Surrogate-model predictions

1. monoclinic HfO2 in #14, Si_Hf-Mn_i associate: ML-estimated HSE06 (remark: shallow levels aren't counted) transition level above valence band (+2/+1) 2.75 eV
2. diamond cubic Si, Ag_Si-Mn_i associate: surrogate HSE06 (remark: shallow levels aren't counted) transition level above valence band (+2/+1) 0.09 eV